Crystal & Space group & System & Functional & Formation energy [eV] \\
\hline
In5Co12IrPt3 & P-62m & neutral Ir vacancy, Ir-rich & ML-DFT-r2SCAN & 1.01 \\
Hf-Mn-Ni compound HfMnNi4 & No. 216 & neutral vacant hafnium site, Hf-rich & ML-DFT-r2SCAN & 3.82 \\
ordered MgIn0.5Ga2.5 & No. 55 & neutral vacant magnesium site, Mg-rich & ML-DFT-r2SCAN & 0.44 \\
S2Sb2Se & No. 11 & neutral vacant sulfur site, S-rich & ML-r2SCAN+rVV10 & 1.34 \\
DyFeB4 (dysprosium iron boride) & No. 10 & neutral vacant iron site, Fe-rich & ML-DFT-PBEsol & 2.56 \\
RuPt7 & Fm-3m & neutral Ru vacancy, Ru-rich & ML-DFT-r2SCAN & 0.23 \\
GeSe2 & No. 14 & neutral vacant selenium site, Se-rich & ML-r2SCAN+rVV10 & 1.17 \\
SrPd2As2 (strontium palladium arsenide) & No. 123 & neutral vacant strontium site, Sr-rich & ML-DFT-r2SCAN & 3.81 \\
Tb4AlIn3O5 (terbium aluminum indium oxide) & No. 205 & neutral vacant indium site, In-rich & ML-DFT-r2SCAN & 1.10 \\
O2Si & No. 60 & neutral vacant silicon site, Si-rich & ML-DFT-r2SCAN & 14.82 \\
Y-Pd-In compound YPd4In & No. 216 & neutral vacant yttrium site, Y-rich & ML-DFT-r2SCAN & 3.38 \\
Y-In-Pb compound Y2In2Pb & No. 136 & neutral vacant yttrium site, Y-rich & ML-DFT-r2SCAN & 2.22 \\